{"formula": "SnP2O3Br8", "sg": "P-1, triclinic", "case": "(2-11) facet, from the bulk band edges", "xc": "ML-r2SCAN+rVV10", "E_vac − E_VBM [eV]": 6.95}
{"formula": "Mn2IBr3", "sg": "P-3m1", "case": "(10-10) surface, from the bulk band edges", "xc": "ML-HSE", "E_vac − E_VBM [eV]": 7.23}
{"formula": "NiInGaF6", "sg": "P312, trigonal", "case": "(0001) facet, from the bulk band edges", "xc": "ML-r2SCAN+U", "E_vac − E_VBM [eV]": 6.08}
{"formula": "K2Be(NH2)4", "sg": "P-1, triclinic", "case": "(001) facet, from the bulk band edges", "xc": "ML-HSE", "E_vac − E_VBM [eV]": 4.66}
{"formula": "SrAl2O2Se2", "sg": "Cccm, orthorhombic", "case": "(011) facet, from the bulk band edges", "xc": "ML-r2SCAN+rVV10", "E_vac − E_VBM [eV]": 6.26}
{"formula": "MgZrRuSn", "sg": "F-43m", "case": "(110) surface, from the bulk band edges", "xc": "ML-HSE", "E_vac − E_VBM [eV]": 3.97}
{"formula": "Tl2SiS3", "sg": "C2/c, monoclinic", "case": "(110) facet, from the bulk band edges", "xc": "ML-HSE", "E_vac − E_VBM [eV]": 5.27}
{"formula": "nickel(II) metavanadate", "sg": "C2/m, monoclinic", "case": "(112) facet, from the bulk band edges", "xc": "ML-HSE", "E_vac − E_VBM [eV]": 9.00}
{"formula": "LiLuTi2O6", "sg": "Pmc21, orthorhombic", "case": "(010) facet, from the bulk band edges", "xc": "ML-r2SCAN+U", "E_vac − E_VBM [eV]": 7.37}
{"formula": "RaWO4", "sg": "I41/a", "case": "(112) surface, from the bulk band edges", "xc": "ML-HSE", "E_vac − E_VBM [eV]": 8.17}
{"formula": "Cd4Al6O13", "sg": "I-43m", "case": "(100) surface, from the bulk band edges", "xc": "ML-HSE", "E_vac − E_VBM [eV]": 8.14}
{"formula": "La2CoWO6", "sg": "R-3, rhombohedral", "case": "(10-14) facet, from the bulk band edges", "xc": "ML-r2SCAN+U", "E_vac − E_VBM [eV]": 4.23}
{"formula": "β-Zr2N2S", "case": "(10-10) facet, from the bulk band edges", "xc": "ML-HSE", "E_vac − E_VBM [eV]": 5.70}
{"formula": "Ba5Sr5Cd6In4O22", "sg": "P-1, triclinic", "case": "(212) facet, from the bulk band edges", "xc": "ML-r²SCAN", "E_vac − E_VBM [eV]": 4.31}
{"formula": "Rb3Cd2Cl2F5", "sg": "I4/mmm, tetragonal", "case": "(001) facet, from the bulk band edges", "xc": "ML-r²SCAN", "E_vac − E_VBM [eV]": 6.57}
{"formula": "BiCa2PO6", "sg": "Cmcm", "case": "(110) surface, from the bulk band edges", "xc": "ML-r²SCAN", "E_vac − E_VBM [eV]": 5.22}
{"formula": "CaHgO2", "sg": "R-3m", "case": "(11-26) surface, from the bulk band edges", "xc": "ML-r²SCAN", "E_vac − E_VBM [eV]": 5.50}
{"formula": "silver aluminum ditelluride", "sg": "I-42d, tetragonal", "case": "(001) facet, from the bulk band edges", "xc": "ML-HSE", "E_vac − E_VBM [eV]": 5.92}
{"formula": "gadolinium sesquioxide", "sg": "P-3m1, trigonal", "case": "(10-10) facet, from the bulk band edges", "xc": "ML-HSE", "E_vac − E_VBM [eV]": 5.90}
{"formula": "SiCr2S4", "sg": "C2/m, monoclinic", "case": "(100) facet, from the bulk band edges", "xc": "ML-r²SCAN", "E_vac − E_VBM [eV]": 5.15}
{"formula": "Cr2WO5", "sg": "C2/c", "case": "(100) surface, from the bulk band edges", "xc": "ML-HSE", "E_vac − E_VBM [eV]": 4.89}
{"formula": "iron difluoride", "sg": "Fm-3m, cubic", "case": "(210) facet, from the bulk band edges", "xc": "ML-r2SCAN+U", "E_vac − E_VBM [eV]": 5.54}
{"formula": "Li6Pd3Br4Cl8", "sg": "P-1", "case": "(101) surface, from the bulk band edges", "xc": "ML-r²SCAN", "E_vac − E_VBM [eV]": 6.56}
{"formula": "SrTe", "sg": "Fm-3m", "case": "(110) surface, from the bulk band edges", "xc": "ML-HSE", "E_vac − E_VBM [eV]": 4.91}